# A fitted model's guesses for possibly hypothetical materials (not simulated directly)

hexagonal cobalt(10-10)/hexagonal boron nitride (0001) by ML-r2SCAN+rVV10 (remark: this method failed a lab check) -> ideal work of separation 0.51 J m⁻²
R-3m As(0001) on R-3m RbLaO2(0001) by ML-r2SCAN+rVV10 (remark: this method failed a lab check) -> ideal work of separation 0.29 J m⁻²
pyrite-type palladium diarsenide (110)/orthorhombic Ba2ZnBi2(010) by ML-r2SCAN+rVV10 (remark: this method failed a lab check) -> ideal work of separation 1.00 J m⁻²
tetragonal magnesium silicon arsenide (001)/C49 zirconium disilicide (001) by ML-r2SCAN+rVV10 (remark: this method failed a lab check) -> ideal work of separation 1.72 J m⁻²
cubic cesium chloride (110)/tetragonal tellurium dioxide (101) by ML-r2SCAN+rVV10 (remark: this method failed a lab check) -> ideal work of separation 0.37 J m⁻²
tetragonal potassium tetrachloroplatinate (100)/orthorhombic AgCu2PS4(110) by ML-r2SCAN+rVV10 (remark: this method failed a lab check) -> ideal work of separation 0.25 J m⁻²
cubic ruthenium aluminide (110)/cubic cadmium sulfide (100) by ML-r2SCAN+rVV10 (remark: this method failed a lab check) -> ideal work of separation 2.17 J m⁻²
R-3 ZnSnF6(01-12) on R-3m KPrS2(10-14) by ML-r2SCAN+rVV10 (remark: this method failed a lab check) -> ideal work of separation 0.46 J m⁻²
Fm-3m Ag(111) on R-3m MgAl2Se4(0001) by ML-r2SCAN+rVV10 (remark: this method failed a lab check) -> ideal work of separation 0.45 J m⁻²
orthorhombic PbBi2S4(100)/stannite-type silver zinc tin sulfide (001) by ML-r2SCAN+rVV10 (remark: this method failed a lab check) -> ideal work of separation 0.49 J m⁻²
P63/mmc AuSn(10-11) on P31c Si3N4(10-10), fit 2 by ML-r2SCAN+rVV10 (remark: this method failed a lab check) -> ideal work of separation 1.71 J m⁻²
Cu3Au-type HfIr3(110)/tetragonal InGaP2(100) [zincblende (110)] by ML-r2SCAN+rVV10 (remark: this method failed a lab check) -> ideal work of separation 3.79 J m⁻²
Pm-3m HoHg(111) on Fm-3m NiO(100) by ML-r2SCAN+rVV10 (remark: this method failed a lab check) -> ideal work of separation 2.61 J m⁻²
orthorhombic calcium zirconate (010)/cubic lead sulfide (100) by ML-r2SCAN+rVV10 (remark: this method failed a lab check) -> ideal work of separation 1.32 J m⁻²
cubic lead fluoride (111)/cubic beryllium selenide (110) by ML-r2SCAN+rVV10 (remark: this method failed a lab check) -> ideal work of separation 1.01 J m⁻²
P63/mmc WS2(0001) on Pna21 MgGeN2(010) by ML-r2SCAN+rVV10 (remark: this method failed a lab check) -> ideal work of separation 0.38 J m⁻²